Estimates, from a fitted model

For each compound: ML-estimated static relative permittivity; ML-estimated band-gap energy [eV]; ML-estimated thermal conductivity [W/(m K)]; ML-estimated volume per atom [Å³]; ML-estimated Debye θ [K]
La2MgHfO6 25, 5.44, 3.7, 13.06, 440
BeLaSiO4(OH) 11, 7.03, 3.4, 10.56, 550
Sr3ScTa3O12 31, 4.38, 1.3, 13.27, 420
Ca3MgNb2O9 27, 3.99, 2.3, 11.96, 560
Ta2Pb5O10 66, 3.11, 1.3, 16.43, 210
PbSiIrO6 22, 0.89, 3.6, 13.03, 320
Ba3MnV2O9 17, 2.00, 1.9, 14.51, 370
Ca0.3Cd0.7MnO3 [Pnma] 28, 1.44, 2.6, 10.55, 520
MoPb2O6 32, 2.46, 1.7, 14.37, 260
KV2O5 9, 0.75, 2.2, 14.73, 350
Mn0.94Fe0.06S 14, 2.64, 3.2, 19.46, 310
Ba3MgO4 21, 4.45, 1.4, 18.61, 310
Eu2Ta3N7 42, 1.29, 5.9, 12.36, 420
La1.98Ca1.02Te4 19, 1.36, 1.1, 33.5, 190
Ba2MoSe5 16, 1.32, 0.79, 29.1, 180
Bi0.88Y0.12VO4 34, 2.67, 1.6, 13.76, 320
Rb3IB6O10 5.9, 5.91, 1.9, 14.56, 380
CaLi2Ta2Te7 25, 0.40, 0.70, 27.8, 170
Pt0.94Pd0.06O 13, 0.95, 15, 12.32, 270
Ba2MgGe2Se7 10, 2.21, 0.76, 29.5, 200
MnZnMoO6 17, 2.02, 2.3, 11.43, 400
FeBa(SiO3)2 9, 3.13, 2.2, 13.35, 430
Ca2SnMoO6 17, 1.48, 3.6, 12.12, 530
MnCa(HfO3)2 21, 3.48, 2.5, 12.25, 450